Estimates, from a fitted model

# ML-estimated highest phonon frequency [cm-1]; ML-estimated energy of formation [eV per atom]; ML-estimated polycrystalline bulk modulus [GPa]
Tl2IrCl6 (thallium iridium chloride): 347, -0.91, 20
Sb2W0.95Mo0.05O6: 917, -1.77, 55
AuNaBr4O12: 887, -0.18, 22
CuN (copper nitride): 883, 0.50, 90
Y2LiVO6 (yttrium lithium vanadium oxide): 805, -3.22, 100
B2MnO4: 1191, -2.61, 190
intermetallic TbZn3: 202, -0.40, 75
LiSGeN: 716, -0.76, 72
KCs2InBr6 (potassium cesium indium bromide): 209, -1.73, 15
Sr1.94Ba0.06Sc0.97Te0.89S6: 410, -1.54, 45
Tl4Te3Ge: 145, -0.26, 27
PGeS: 464, -0.31, 22
Ir3OF2 (P21/c, monoclinic): 593, -0.59, 180
CoNa2S2N (R-3m, rhombohedral): 845, -0.63, 36
GdHgO2.918Si0.05 (Pnma, orthorhombic): 710, -2.27, 120
Eu2AgB3 (europium silver boride): 652, -0.35, 80